Surrogate-model predictions for real and hypothetical materials

| crystal | theory | Ec − EF at the interface [eV] |
|---|---|---|
| film of Cu(001) on rock salt-type LiF(110) | ML-r²SCAN+rVV10 with HSE06 band edges | 5.94 |
| film of Tl(0001) on lithium niobate-type LiTaO₃(112̄0) | ML-r²SCAN+rVV10 with HSE06 band edges | 0.88 |
| Bi(0001) on PbF2(110) (fluorite structure) | ML-r²SCAN+rVV10 with HSE06 band edges | 2.53 |
| Tl(0001) on Si3N4(0001) (β-silicon nitride structure) | ML-r²SCAN+rVV10 with HSE06 band edges | 3.62 |